Machine-learning estimates, not calculations

{"compound": "beta-Ga₂O₃", "space_group": "C2/m, #12", "system": "pair made of an Al dopant on a Ga site and F at an interstitial site", "method": "ML-predicted HSE06", "pair binding energy (positive means attraction) for Al(Ga)⁰ + Fᵢ⁺ -> (Al(Ga)–Fᵢ)⁺ [eV]": 0.13}
{"compound": "InGaZnO₄", "space_group": "P2/m, #10", "system": "pair made of an Al dopant on a Ga site and Na at an interstitial site, ordered alloy structure", "method": "ML-predicted HSE06", "pair binding energy (positive means attraction) for neutral pair from neutral constituents [eV]": 0.04}
{"compound": "ZrSiO₄", "space_group": "I4₁/amd, #141", "system": "pair made of an In dopant on a Zr site and a Re dopant on a Si site", "method": "ML-HSE06", "pair binding energy (positive means attraction) for In(Zr)⁻ + Re(Si)⁺ -> (In(Zr)–Re(Si))⁰ [eV]": 0.49}
{"compound": "cubic diamond (C)", "system": "pair made of a single vacancy and Co at an interstitial site", "method": "surrogate HSE06", "pair binding energy (positive means attraction) for V(C)⁰ + Coᵢ⁺ -> (V(C)–Coᵢ)⁺ [eV]": 3.79}
{"compound": "GaN", "system": "pair made of a F dopant on a N site and vanadium at an interstitial site", "method": "ML-HSE06", "pair binding energy (positive means attraction) for neutral pair from neutral constituents [eV]": 1.13}
{"compound": "AlAs", "system": "pair made of an I dopant on an As site and a Nb dopant on an Al site", "method": "surrogate HSE06", "pair binding energy (positive means attraction) for Fermi level at the valence band maximum [eV]": -1.09}
{"compound": "zinc-blende GaAs", "space_group": "F-43m", "system": "Al on Ga's site next to a vacancy of Ga", "method": "ML-estimated HSE06", "pair binding energy (positive means attraction) for Al(Ga)⁰ + V(Ga)⁰ -> (Al(Ga)–V(Ga))⁰ [eV]": 0.03}
{"compound": "ordered Hf₀.₅Zr₀.₅O₂", "space_group": "Pc, #7", "system": "pair made of a C dopant on an O site and a Ca dopant on a Hf site, ordered alloy structure", "method": "estimated HSE06", "pair binding energy (positive means attraction) for Fermi level at the conduction band minimum [eV]": -1.23}